Machine-learning estimates, not calculations

Calculations on Fm-3m NdSe(100) on P-3m1 Li2CeP2(0001) with surrogate r2SCAN+rVV10 (remark: this method failed a lab check: work of separation) yield a work of separation of 0.8 J/m².
With surrogate r2SCAN+rVV10, we obtain for P21212 Pd7Se4(010) on P4/mmm CoPt(001) a work of separation of 3.3 J/m².
Calculations on hexagonal Zr<sub>5</sub>Al<sub>3</sub>C(10-10) grown on orthorhombic SrSnO<sub>3</sub>(001) with surrogate r2SCAN+rVV10 (remark: this method failed a lab check: work of separation) yield a work of separation of 3.5 J/m².
Calculations on Ba(110) on top of GaN(11−20) with surrogate r2SCAN+rVV10 (remark: this method failed its lab check) yield a work of separation of 1.5 J/m².
With surrogate r2SCAN+rVV10, we obtain for cubic FeRh(100) grown on cubic SrTiO<sub>3</sub>(100) (remark: this method failed a lab check: work of separation) a work of separation of 2.4 J/m².
With surrogate r2SCAN+rVV10, we obtain for fluorite-type DyH<sub>2</sub>(111) grown on cubic Yb(100) a work of separation of 1.3 J/m².
With surrogate r2SCAN+rVV10, we obtain for R-3c Ni3C(01-12) on Pm-3m HoHg(110) a work of separation of 3.4 J/m².
With surrogate r2SCAN+rVV10, we obtain for fcc Cu(100) grown on tetragonal Mo<sub>5</sub>Ge<sub>3</sub>(100) a work of separation of 2.6 J/m².
Calculations on FeB-type ZrGe(010) grown on fluorite-type DyH<sub>2</sub>(110) with surrogate r2SCAN+rVV10 yield a work of separation of 2 J/m².
With surrogate r2SCAN+rVV10, we obtain for A15 Nb<sub>3</sub>Te(100) grown on cubic AlAs(100) (remark: this method failed a lab check: work of separation) a work of separation of 2.4 J/m².
Calculations on cubic LaRu<sub>2</sub>(100) grown on trigonal BaZnO<sub>2</sub>(01-12) with surrogate r2SCAN+rVV10 (remark: this method failed a lab check: work of separation) yield a work of separation of 1.7 J/m².
Calculations on trigonal Ta<sub>2</sub>C(10-10) grown on orthorhombic Ca<sub>2</sub>Si(001) with surrogate r2SCAN+rVV10 (remark: this method failed a lab check: work of separation) yield a work of separation of 2.9 J/m².
Calculations on orthorhombic Cs<sub>2</sub>S<sub>3</sub>(110) grown on tetragonal TlInSe<sub>2</sub>(100) with surrogate r2SCAN+rVV10 yield a work of separation of 0.3 J/m².
With surrogate r2SCAN+rVV10, we obtain for I4/mmm WSi2(110) on Pm-3m VIr3(111) a work of separation of 5.2 J/m².
Calculations on Fm-3m Ni(111) on Fm-3m NbN(100) with surrogate r2SCAN+rVV10 yield a work of separation of 3 J/m².
With surrogate r2SCAN+rVV10, we obtain for F-43m ZnSe(100) on Cmc21 Ca3Ti2O7(100) a work of separation of 1.1 J/m².
Calculations on cubic CsPbBr<sub>3</sub>(100) grown on cuprite Cu<sub>2</sub>O(110) with surrogate r2SCAN+rVV10 yield a work of separation of 1 J/m².
Calculations on cubic C(111) grown on orthorhombic InI(010) with surrogate r2SCAN+rVV10 yield a work of separation of 1.2 J/m².
Calculations on tetragonal WSi<sub>2</sub>(110) grown on tetragonal AgGaS<sub>2</sub>(110) with surrogate r2SCAN+rVV10 (remark: this method failed a lab check: work of separation) yield a work of separation of 1.4 J/m².
Calculations on Cd(0001) on top of Mo-terminated Mo<sub>3</sub>Si(110) with surrogate r2SCAN+rVV10 (remark: this method has passed no lab check, and failed one on pairs that react) yield a work of separation of 2.7 J/m².
With surrogate r2SCAN+rVV10, we obtain for hexagonal Re(0001) grown on orthorhombic TcP<sub>3</sub>(100) (remark: this method failed a lab check: work of separation) a work of separation of 3.6 J/m².
Calculations on face-centered cubic Au(111) grown on antifluorite K<sub>2</sub>Te(111) with surrogate r2SCAN+rVV10 (remark: this method failed a lab check: work of separation) yield a work of separation of 0.5 J/m².
Calculations on cubic Laves phase ScNi<sub>2</sub>(100) grown on ferroelectric orthorhombic HfO<sub>2</sub>(100) with surrogate r2SCAN+rVV10 (remark: this method failed a lab check: work of separation) yield a work of separation of 2.5 J/m².
Calculations on Pm-3m ThRh3(110) on Pm-3m LiTl(110) with surrogate r2SCAN+rVV10 yield a work of separation of 2.7 J/m².
With surrogate r2SCAN+rVV10, we obtain for P6/mmm LaZn5(10-10) on Fm-3m Li2S(110) (remark: this method failed a lab check: work of separation) a work of separation of 1.2 J/m².
With surrogate r2SCAN+rVV10, we obtain for Au(001) on top of Na<sub>2</sub>O(110) (remark: this method failed a lab check: a work of adhesion's change between two substrates) a work of separation of 1.1 J/m².
Calculations on cubic RhSi(111) grown on D019 Ti<sub>3</sub>Al(0001) with surrogate r2SCAN+rVV10 yield a work of separation of 4.4 J/m².
With surrogate r2SCAN+rVV10, we obtain for I-42d ZnGeAs2(110) on Cc Cu2GeSe3(010) a work of separation of 1.4 J/m².
Calculations on α-Ta(111) grown on tetragonal TaP(001) with surrogate r2SCAN+rVV10 yield a work of separation of 5 J/m².
With surrogate r2SCAN+rVV10, we obtain for Fm-3m Co2FeAl(111) on Fm-3m K2SnCl6(111) (remark: this method failed a lab check: work of separation) a work of separation of 1.3 J/m².
With surrogate r2SCAN+rVV10, we obtain for tetragonal Zr<sub>2</sub>Ni(101) grown on orthorhombic TiGe<sub>2</sub>(010) a work of separation of 3.1 J/m².
With surrogate r2SCAN+rVV10, we obtain for Fm-3m K2Se(111) on R3m InSe(0001) a work of separation of 0.2 J/m².